Surrogate-model predictions

{"compound": "Ir(100) on W5Si3(100)", "method": "estimated r2SCAN+rVV10", "interfacial work of separation [J/m²]": 4.29}
{"compound": "ScAl3(100) on Ti3InN(100)", "method": "estimated r2SCAN+rVV10", "interfacial work of separation [J/m²]": 3.74}
{"compound": "Be(10-10) on BaSiF6(10-10)", "method": "estimated r2SCAN+rVV10", "remark": "this method failed a lab check: work of separation", "interfacial work of separation [J/m²]": 0.37}
{"compound": "HoAs(100) on ThSe2(100)", "method": "estimated r2SCAN+rVV10", "remark": "this method failed a lab check: work of separation", "interfacial work of separation [J/m²]": 0.58}
{"compound": "Rh2P(111) on Ta(100)", "method": "estimated r2SCAN+rVV10", "interfacial work of separation [J/m²]": 4.43}
{"compound": "NiGe(001) on ScB12(100)", "method": "estimated r2SCAN+rVV10", "interfacial work of separation [J/m²]": 2.48}
{"compound": "HfH2(101) on TiB2(0001)", "method": "estimated r2SCAN+rVV10", "interfacial work of separation [J/m²]": 4.03}
{"compound": "Co2MnGa(111) on Pd7Se4(010)", "method": "estimated r2SCAN+rVV10", "interfacial work of separation [J/m²]": 3.4}